1. BaAl$_{2}$Te$_{4}$ [No. 125]: ML-r2SCAN+rVV10 hole mass 0.76 m_e
2. Ge3O4Se [Cc]: ML-DFT-r2SCAN hole mass 1.87 m_e
3. RbTl$_{2}$YI$_{6}$ [No. 146]: ML-r2SCAN+rVV10 hole mass 2.05 m_e
4. Sr$_{2}$PtHfO$_{6}$ [No. 225]: ML-DFT-r2SCAN hole mass 2.19 m_e
5. LiRbGa$_{2}$H$_{8}$ [No. 166]: ML-DFT-r2SCAN hole mass 1.89 m_e
6. Fr$_{2}$SbBr$_{5}$ [No. 123]: ML-r2SCAN+rVV10 hole mass 0.57 m_e
7. Cs$_{2}$BeSiSe$_{4}$ [No. 82]: ML-r2SCAN, averaged at 300 K, over all directions mean hole mass 1.37 mₑ
8. Ag$_{2}$(Mn$_{2}$H$_{2}$O$_{4}$)(Mn$_{2}$O$_{4}$) [No. 14]: ML-r2SCAN+rVV10 hole mass 4.0 m_e
9. Cs$_{8}$Sn$_{3}$Hg$_{2}$I$_{12}$Cl$_{12}$ [No. 139]: ML-r2SCAN+rVV10 hole mass 1.39 m_e
10. Cs$_{2}$LiSnBr$_{5}$ [No. 36]: ML-r2SCAN+rVV10 hole mass 1.53 m_e
11. C$_{2}$H$_{2}$P$_{4}$O$_{12}$ [No. 14]: ML-r2SCAN+rVV10 hole mass 9.7 m_e
12. Li16Ta15PO48 [R3m]: ML-DFT-r2SCAN hole mass 4.7 m_e
13. Ho$_{3}$GaO$_{6}$ [No. 36]: ML-DFT-r2SCAN hole mass 2.10 m_e
14. Co$_{7}$Cu$_{2}$S$_{2}$O$_{16}$ [No. 166]: ML-r2SCAN+U hole mass 6.4 m_e
15. HgMnWO$_{6}$ [No. 15]: ML-DFT-r2SCAN hole mass 3.17 m_e
16. Po2Se3S3 [Pm]: ML-r2SCAN+rVV10 hole mass 0.58 m_e
17. HfTlGe$_{2}$Se$_{6}$ [No. 14]: ML-r2SCAN+rVV10 hole mass 1.47 m_e
18. Lu$_{3}$AlS$_{6}$ [No. 206]: ML-DFT-r2SCAN hole mass 1.11 m_e
19. PuTlBr$_{3}$F [No. 2]: ML-HSE06 with spin-orbit coupling where it matters, averaged at 300 K, over all directions mean hole mass in HSE06 23.6 mₑ
20. Na$_{2}$YNpTe$_{4}$ [No. 10]: ML-r2SCAN+rVV10 hole mass 0.79 m_e
21. Sr$_{3}$MgNb$_{2}$O$_{9}$ [No. 164]: ML-DFT-r2SCAN hole mass 1.95 m_e
22. CaTlV$_{4}$AsS$_{10}$ [No. 8]: ML-DFT-r2SCAN hole mass 4.2 m_e
23. C$_{11}$H$_{13}$Br$_{2}$N$_{3}$Ni [No. 2]: ML-r2SCAN+rVV10 hole mass 10.4 m_e
24. Rb$_{2}$PuBr$_{4}$Cl$_{2}$ [No. 12]: ML-r2SCAN+rVV10 hole mass 2.46 m_e